fcc Au, dilute Ba dopant / ML-DFT-r2SCAN / heat of solution from its element -0.27 eV
Ge [C2/m], dilute Ag dopant / ML-r²SCAN+rVV10 / heat of solution from its element 1.34 eV